Estimates for ideal, clean interfaces

ML-r2SCAN+rVV10 predicts that a thallium(0001) coating on anatase-structured titanium dioxide (001) (remark: this method failed a lab check: a work of adhesion's change between two substrates) has a work of separation of 0.53 J/m².
ML-r2SCAN+rVV10 predicts that hexagonal Ru7B3(0001) deposited on hexagonal zirconium monotelluride (11-20) has a work of separation of 3.5 J/m².
ML-r2SCAN+rVV10 gives trigonal hafnium ditelluride (0001) deposited on tetragonal copper gallium diselenide (110) (remark: this method failed a lab check: work of separation) a work of separation of 0.22 J/m².
ML-r2SCAN+rVV10 gives cubic sodium(100) deposited on cubic thorium mononitride (100) a work of separation of 0.52 J/m².
ML-r2SCAN+rVV10 gives monoclinic niobium diantimonide (20-1) deposited on trigonal lanthanum oxide (01-11) (remark: this method failed a lab check: work of separation) a work of separation of 0.77 J/m².
ML-r2SCAN+rVV10 predicts that cubic hafnium nitride (100) deposited on cubic Nb3Pt(100) has a work of separation of 3.28 J/m².
ML-r2SCAN+rVV10 predicts that tetragonal dimolybdenum nitride (001) deposited on hexagonal vanadium aluminum carbide (0001) has a work of separation of 4.75 J/m².
ML-r2SCAN+rVV10 gives P-3m1 TiTe2(0001) on R-3m Y2C(0001) a work of separation of 2.49 J/m².
ML-r2SCAN+rVV10 predicts that cubic NdPt2(100) deposited on trigonal Ho2O2Se(01-11) (remark: this method failed a lab check: work of separation) has a work of separation of 1.55 J/m².
ML-r2SCAN+rVV10 predicts that cubic chromium(111) deposited on hexagonal cadmium selenide (0001)A (remark: this method failed a lab check: work of separation) has a work of separation of 1.72 J/m².
ML-r2SCAN+rVV10 gives cubic cobalt aluminide (110) deposited on rhombohedral LaCuO3(11-20) a work of separation of 3.8 J/m².
ML-r2SCAN+rVV10 predicts that hexagonal lanthanum(0001) deposited on cubic hafnium carbide (100) has a work of separation of 2.2 J/m².
ML-r2SCAN+rVV10 gives tetragonal La2BiO2(103) deposited on cubic sodium(110) a work of separation of 0.66 J/m².
ML-r2SCAN+rVV10 gives tetragonal NbGa3(112) deposited on orthorhombic molybdenum diphosphide (010) a work of separation of 1.87 J/m².
ML-r2SCAN+rVV10 gives trigonal Co2AlSi2(11-20) deposited on orthorhombic ruthenium diboride (001) a work of separation of 3.68 J/m².
ML-r2SCAN+rVV10 predicts that tetragonal Ta5Ge3(110) deposited on cubic lithium iodide (110) (remark: this method failed a lab check: work of separation) has a work of separation of 0.89 J/m².
ML-r2SCAN+rVV10 gives a molybdenum(110) coating on titanium carbide (001) (remark: this method has passed no lab check, and failed one on pairs that react) a work of separation of 3.9 J/m².
ML-r2SCAN+rVV10 gives tetragonal indium(110) deposited on cubic aluminum arsenide (110) (remark: this method failed a lab check: work of separation) a work of separation of 0.92 J/m².
ML-r2SCAN+rVV10 predicts that P63/mmc NiSb(10-10) on I41md NbP(103) has a work of separation of 1.35 J/m².
ML-r2SCAN+rVV10 gives cubic copper(111) deposited on rhombohedral barium hexafluorostannate (11-20) (remark: this method failed a lab check: work of separation) a work of separation of 0.35 J/m².
ML-r2SCAN+rVV10 gives P42/mnm MnF2(100) on I4122 CdAs2(100) a work of separation of 0.39 J/m².
ML-r2SCAN+rVV10 gives orthorhombic Ti3B4(001) deposited on rhombohedral aluminum fluoride (11-20) (remark: this method failed a lab check: work of separation) a work of separation of 1.11 J/m².
ML-r2SCAN+rVV10 gives P63/mmc Zr(0001) on R3m BaTiO3(11-20) (remark: this method failed a lab check: work of separation) a work of separation of 2.59 J/m².
ML-r2SCAN+rVV10 predicts that Fm-3m Rh2P(110) on P-4m2 CdZnTe2(100) [zincblende (110)] (remark: this method failed a lab check: work of separation) has a work of separation of 1.31 J/m².
ML-r2SCAN+rVV10 gives tungsten(110) (Im-3m) deposited on cubic iridium triarsenide (110) (remark: this method failed a lab check: work of separation) a work of separation of 3.29 J/m².
ML-r2SCAN+rVV10 gives tetragonal Y2BiO2(001) deposited on orthorhombic strontium stannate (010) (remark: this method failed a lab check: work of separation) a work of separation of 3.29 J/m².
ML-r2SCAN+rVV10 predicts that cubic palladium diarsenide (111) deposited on hexagonal tantalum diboride (10-11) has a work of separation of 2.16 J/m².
ML-r2SCAN+rVV10 predicts that hexagonal Ta2AlC(0001) deposited on hexagonal tungsten diboride (0001) has a work of separation of 6.86 J/m².
ML-r2SCAN+rVV10 gives tetragonal CuAu(101) deposited on tetragonal dicobalt boride (110) a work of separation of 3.44 J/m².
ML-r2SCAN+rVV10 gives hexagonal niobium diselenide (0001) deposited on orthorhombic potassium aurate (011) (remark: this method failed a lab check: work of separation) a work of separation of 0.42 J/m².
ML-r2SCAN+rVV10 predicts that orthorhombic SrSn(001) deposited on hexagonal Hf3Al3C5(0001) has a work of separation of 1.76 J/m².
ML-r2SCAN+rVV10 gives cubic Ti3AlN(110) deposited on tetragonal thallium indium ditelluride (110) (remark: this method failed a lab check: work of separation) a work of separation of 2.7 J/m².